Within ML-r²SCAN, AgYSe2 (silver yttrium selenide) (space group R-3m, rhombohedral) is found to have a hole mass of 0.5 m_e.

K2Ga3Fe3F12 (potassium gallium iron fluoride) (space group P-1, triclinic) was studied in ML-r²SCAN, where its hole mass equals 15 m_e.

Within ML-r²SCAN, Ba5 Ge2 Sb6 (space group C2/c, monoclinic) is found to have a hole mass of 0.6 m_e.

Within ML-r2SCAN+U, kutnahorite (CaMn(CO3)2) is found to have a hole mass of 9 m_e.

C9H4O4 (space group C2/c, monoclinic) was studied in ML-r2SCAN+rVV10, where its hole mass equals 5 m_e.

Within ML-HSE06 with spin-orbit coupling where it matters, averaged at 300 K, KNa5AlAs3 (potassium sodium aluminum arsenide) (space group P21/c, monoclinic) is found to have a mean hole mass in HSE06 of 1.8 mₑ.

Within ML-r2SCAN+rVV10, C12H16Cl2N2O (space group P-1, triclinic) is found to have a hole mass of 8 m_e.

Within ML-r2SCAN+rVV10, ErSn2H14C14N3O2 (space group Pm) is found to have a hole mass of 2.3 m_e.

Bi1 Cr1 O9 Se3 (space group Pm, monoclinic) was studied in ML-r2SCAN+U, where its hole mass equals 7 m_e.

Ag2MnF5 (space group C2/c) was studied in ML-r2SCAN+U, where its hole mass equals 5 m_e.

BaCr10O15 (barium chromium oxide) (space group Cmce, orthorhombic) was studied in ML-r2SCAN+U, where its hole mass equals 16 m_e.

Within ML-r2SCAN+rVV10, Ba1 In1 Li1 Mg1 Te3 (space group R3m, rhombohedral) is found to have a hole mass of 0.7 m_e.